All values below are estimates from a machine-learned model of what the named method would give, not calculations or measurements. Some random noise has been added.

Going by surrogate HSE06, the complex binding energy for neutral pair from neutral constituents (positive if bound) for a Zr–Cr defect pair (Zr_i–Cr_Ti) in anatase TiO2 should be 4.7 eV.
For the Fe-Sb pair (Fe(i)–Sb(Ge)) in zincblende Si0.5Ge0.5 (F-43m, ordered alloy), surrogate HSE06 gives the binding energy (positive if they attract) (between neutral defects) as 0.07 eV.
Our surrogate r2SCAN estimate of the segregation energy (dopant energy at the best interface site minus that inside the semiconductor) for the In (body-centred tetragonal)/SiGe(100) heterointerface hosting the N_i defect (remark: an idealized interface) is -1.42 eV.
The surrogate r2SCAN data give the segregation energy (final minus initial energy as the dopant leaves the semiconductor interior for the best interface site) for interstitial S in the interfacial region of ZrOs/Si(100) (remark: an idealized interface) as -2.4 eV.
